# Learned estimates of DFT results for real and hypothetical materials (not calculations)

- P6/mmm TaB2(0001) on P212121 BeO2H2(101): ML-r2SCAN+rVV10 (remark: this method failed a lab check) work of separation per unit area 1.29 J m⁻²
- orthorhombic Al2CTe (Pna2_1): ML-hybrid DFT (HSE06) estimated VBM–CBM gap 2.28 eV
- monoclinic MgCuGe3N5 (Cc), (010) surface: ML-DFT (r2SCAN) VBM depth below vacuum 4.62 eV
- amorphous W54Sn46 oxide: ML-r2SCAN+rVV10 (remark: a learned potential made the glass) per-atom formation energy -2.02 eV per atom